Predictions of a model fitted to DFT (not simulated directly)

4H-SiC/a-Ta0.8Lu0.2O2.3 interface by ML-r2SCAN with hybrid band edges (remark: a learned potential made the glass; this method failed a lab check) → conduction band discontinuity (Ta0.8Lu0.2O2.3 minus 4H-SiC) 0.35 eV
CsAgNpS3 (space group P-31m) by ML-DFT-r2SCAN → hole effective mass 2.63 m_0
Hg0.1875Mg0.8125Se0.1875Te0.8125/Cd0.9375Mg0.0625Te on CdTe(001) by ML-HSE06 + spin-orbit coupling (remark: this method failed a lab check) → conduction-band edge of Cd0.9375Mg0.0625Te above that of Hg0.1875Mg0.8125Se0.1875Te0.8125 -0.19 eV
R-3m YOF(0001) on Pm-3m BaSnO3(100) by ML-r2SCAN+rVV10 (remark: this method failed a lab check) → separation work 0.72 J m-2
a-W17N19O15H49 (at.%, mass density 2.007 g cm⁻³) by ML-r2SCAN+rVV10 (remark: a learned potential made the glass) → E 82 GPa
Ag3PSe4 (space group Pmn21), (100) surface, from the bulk band edges by ML-DFT-r2SCAN → VBM depth below vacuum 5.44 eV
Hf3Ti3Ge2B (space group #189) by ML-DFT-r2SCAN → modulus of rigidity 103 GPa
Sr2AlGeP (space group #11), Dy replacing Sr, in the growth environment that most promotes this defect by ML-r2SCAN+rVV10 with HSE06 band edges (remark: further charges may be stable) → E_form (EF at midgap) 0.75 eV
Mn2ScRh2 (space group #71) by ML-DFT-r2SCAN → estimated energy band gap 0.00 eV
SmInO3 (space group #33) by ML-DFT-r2SCAN → electron band mass 0.40 m_0
BaScAu2InAl (space group #115) by ML-r2SCAN, quasi-harmonic to first order → mean linear thermal expansion coefficient at 300 K from r2SCAN 13.7 ×10⁻⁶ K⁻¹
molybdenum monoboride/silicon(110) Schottky junction, with F segregation by ML-r2SCAN with HSE06 band edges (remark: this method failed a lab check) → n-type barrier height 0.46 eV
La-doped Al at 550 K by ML-DFT-r2SCAN → free energy of grain boundary segregation -1.81 eV
LaMg(100) covered by hexagonal molybdenum ditelluride (0001) by ML-r2SCAN+rVV10 (remark: this method failed a lab check) → separation work 1.24 J m-2
iridium monosilicide (010)/tetragonal hafnium oxide (001) interface by ML-r2SCAN+rVV10 with HSE06 band edges (remark: this method failed a lab check) → n-type barrier height 1.71 eV
Ge2MoS7 (space group #3), (110) surface, from the bulk band edges by ML-DFT-r2SCAN → VBM depth below vacuum 6.11 eV
Rb2WO4 (space group #62) by ML-GW (G0W0 from r2SCAN) → estimated energy band gap 7.79 eV
Pca21 Bi2MoO6(110) on Immm RbO(001), fit 2 by ML-r2SCAN+rVV10 with HSE06 band edges → valence-band edge of Bi2MoO6 above that of RbO -2.21 eV
a-Ta43Ge26As31 (at.%) by ML-DFT-r2SCAN (remark: a learned potential made the glass) → static dielectric constant 18.7
Ga0.6875Al0.3125P/In0.0625Al0.9375As0.3125P0.6875 heterojunction on a (001) AlP substrate by ML-HSE06 + spin-orbit coupling (remark: this method failed a lab check) → valence-band edge of Al0.3125Ga0.6875P above that of In0.0625Al0.9375As0.3125P0.6875 0.08 eV
Cs2ZrF6 (space group #164) by ML-DFT-r2SCAN → modulus of rigidity 11.6 GPa
ZnF2 (space group #225) by ML-DFT-r2SCAN → estimated energy band gap 4.58 eV
LiCuSb (space group #216), (110) surface by ML-DFT-r2SCAN → E_vac − EF 4.42 eV
a-Si0.66Ba0.26Al0.08O1.32N0.25 by ML-r2SCAN with HSE06's shift (remark: a learned potential made the glass; this method failed a lab check) → estimated optical gap E_opt from Tauc extrapolation 5.43 eV
CuF5 (space group #87), (110) surface, from the bulk band edges by ML-r2SCAN+rVV10 → VBM depth below vacuum 10.08 eV
ScAlN2 (space group Pmc21), Cr on Al's site, in the growth that favours it most by ML-r2SCAN with HSE06 band edges (remark: further charges may be stable) → E_form (EF at midgap) 0.81 eV
Pm-3m LaAlO3(110) on Pnma CaTiO3(010) by ML-r2SCAN+rVV10 with HSE06 band edges → valence-band edge of LaAlO3 above that of CaTiO3 -0.02 eV
titanium(10-11)/lanthanum rhodate (001) interface by ML-r2SCAN+rVV10 with HSE06 band edges (remark: this method failed a lab check) → n-type barrier height 0.65 eV
Rb3NbSe4 (space group #62) by ML-r2SCAN+rVV10 → electron band mass 2.28 m_0
cobalt aluminide/indium arsenide (110) Schottky junction by ML-DFT-r2SCAN → interfacial energy 1.43 J m-2
Cu2ZnSnS4 (space group #82), Cr replacing Sn by ML-r2SCAN with HSE06 band edges (remark: further charges may be stable) → (0/-1) level relative to the valence band maximum 0.93 eV
Zr2ScNiAs3O14 (space group #26) by ML-r2SCAN+U → hole effective mass 6.8 m_0